Estimated by a model fitted to DFT

When NbSb2 (001) (C2/m)/LiCl (100) (Fm-3m) is calculated with ML-predicted r2SCAN+rVV10 (remark: this method failed a lab check: work of separation), the work of separation is 0.69 J/m². When Ti6O (0001) (P-31c)/AuSn (0001) (P63/mmc) is calculated with ML-predicted r2SCAN+rVV10, the work of separation is 3.6 J/m². When AuZn (111) (Pm-3m)/Co2MnGa (110) (Fm-3m) is calculated with ML-predicted r2SCAN+rVV10, the work of separation is 2.68 J/m². When F-43m LiAlGe(110) on P63/mmc BaAgSb(10-10) is calculated with ML-predicted r2SCAN+rVV10, the work of separation is 0.78 J/m². We ran ML-predicted r2SCAN+rVV10 on NiO (100) (Fm-3m)/GeTe (11-20) (R3m) and found that its work of separation is 0.82 J/m². We ran ML-predicted r2SCAN+rVV10 on SrMg2Bi2 (0001) (P-3m1)/CdSe (0001)A (P63mc) and found that its work of separation is 1.03 J/m². We ran ML-predicted r2SCAN+rVV10 on the Sr (111)/NbC (001) interface (remark: this method has passed no lab check, and failed one on pairs that react) and found that its work of separation is 1.44 J/m². We ran ML-predicted r2SCAN+rVV10 on AuSn (10-10) (P63/mmc)/Cu3Sn (001) (Pmmn) and found that its work of separation is 1.87 J/m². When P63/mcm Nb5N6(10-10) on Fm-3m Ag(111) is calculated with ML-predicted r2SCAN+rVV10, the work of separation is 2.3 J/m². We ran ML-predicted r2SCAN+rVV10 on Sc5Si3 (0001) (P63/mcm)/Ag2BaS2 (0001) (P-3m1) (remark: this method failed a lab check: work of separation) and found that its work of separation is 2.71 J/m². We ran ML-predicted r2SCAN+rVV10 on the CoAl (110)/Ti-ended PbTiO3 (100) interface (remark: this method failed a lab check: a work of adhesion's change between two substrates) and found that its work of separation is 1.95 J/m². We ran ML-predicted r2SCAN+rVV10 on TiAl(101) on SrF2(111) (fluorite structure) (remark: this method failed a lab check: a work of adhesion's change between two substrates) and found that its work of separation is 0.49 J/m². We ran ML-predicted r2SCAN+rVV10 on CuS2 (100) (Pa-3)/Co2FeAl (110) (Fm-3m) and found that its work of separation is 2.25 J/m². We ran ML-predicted r2SCAN+rVV10 on NbN (100) (Fm-3m)/TiSi2 (021) (Cmcm) and found that its work of separation is 1.72 J/m². We ran ML-predicted r2SCAN+rVV10 on P213 CoSi(110) on P-3m1 Ag2F(10-10) and found that its work of separation is 1.91 J/m². We ran ML-predicted r2SCAN+rVV10 on Ti3Al (10-10) (P63/mmc)/SiSe2 (110) (Ibam) (remark: this method failed a lab check: work of separation) and found that its work of separation is 1.91 J/m². When WSi2 (101) (I4/mmm)/ThSe2 (001) (Pnma) is calculated with ML-predicted r2SCAN+rVV10 (remark: this method failed a lab check: work of separation), the work of separation is 1.33 J/m². When Cu15Si4 (110) (I-43d)/HoRh (110) (Pm-3m) is calculated with ML-predicted r2SCAN+rVV10, the work of separation is 3.11 J/m². When TaAs (001) (I41md)/SiC2N4 (100) (Pn-3m) is calculated with ML-predicted r2SCAN+rVV10 (remark: this method failed a lab check: work of separation), the work of separation is 2.63 J/m². When CuZn(110) on MoO3(100) (molybdite structure) is calculated with ML-predicted r2SCAN+rVV10 (remark: this method failed a lab check: a work of adhesion's change between two substrates), the work of separation is 0.83 J/m². We ran ML-predicted r2SCAN+rVV10 on Lu (0001) (P63/mmc)/Ti6O (0001) (P-31c) and found that its work of separation is 3.47 J/m². When Os(0001) on BN(0001) (layered boron nitride structure) is calculated with ML-predicted r2SCAN+rVV10 (remark: this method failed its lab check), the work of separation is 0.5 J/m². When Al (100) (Fm-3m)/PbZrO3 (011) (Pbam) is calculated with ML-predicted r2SCAN+rVV10 (remark: this method failed a lab check: work of separation), the work of separation is 1.46 J/m². When YAg (111) (Pm-3m)/Nb5Si3 (110) (I4/mcm) is calculated with ML-predicted r2SCAN+rVV10, the work of separation is 2.78 J/m².